crystal & symmetry & theory & result \\
\hline
Ba5AlTe4 & I4/m, tetragonal & ML-r²SCAN+rVV10 & imaginary part of the interband dielectric function at 0.5 eV 7 \\
MnHg2Se4 & Cc, monoclinic & ML-r²SCAN+rVV10 & bulk modulus of elasticity 28 GPa \\
Cs5H3I2 & C2/m & ML-r²SCAN+rVV10 shifted to the HSE06 gap & photon energy hν at the 1 per micron onset of direct absorption 4.0 eV \\
Na3Cu9As4S16 & P-4m2, tetragonal & ML-HSE06 hybrid DFT & magnetization M 0.00 μ_B/atom \\